Surrogate-model predictions

Within surrogate HSE06, the nearest-neighbour pair of Si at a site normally held by Ge and interstitial C in diamond-cubic Ge (Fd-3m) is found to have an association energy for Si_Ge(0) + C_i(0) → Si_Ge–C_i(0) of 0.52 eV.

Within ML-estimated HSE06, Cu on Ga's site next to interstitial F in zinc-blende GaAs is found to have a fixed-charge binding energy for Cu_Ga(-1) + F_i(-1) → Cu_Ga–F_i(-2) of -0.06 eV.

Cd on Be's site next to interstitial Ni in bromellite (BeO) was studied in ML-estimated HSE06, where its fixed-charge binding energy for Cd_Be(0) + Ni_i(-1) → Cd_Be–Ni_i(-1) equals 1.17 eV.

Within ML-predicted HSE06, Li on the Hf site paired with a Sn_Hf substitution in monoclinic HfO2 (P21/c) is found to have a pair binding energy for a Fermi level at mid-gap of 0.17 eV.

Within ML-predicted HSE06, Mg on the C sublattice and an extra N atom between lattice sites on neighbouring sites in 4H-SiC is found to have a binding energy (Fermi level at mid-gap) of 1.95 eV.

Within ML-predicted HSE06, the Lu-on-Si substitution in the first coordination shell of S at a site normally held by Si in silicon is found to have a binding energy of the complex formed via Lu_Si(-1) + S_Si(+1) → Lu_Si–S_Si(0) of 1.64 eV.

Ti on La's site next to a vacancy of Al in rhombohedral LaAlO3 was studied in estimated HSE06, where its reaction energy gain for Ti_La(+1) + v_Al(+1) → Ti_La–v_Al(+2) equals 0.59 eV.

A vacancy left by a missing O atom as a nearest neighbour of S at a site normally held by O in MgO (Fm-3m) was studied in estimated HSE06, where its pair binding energy at total charge +1 equals 0.32 eV.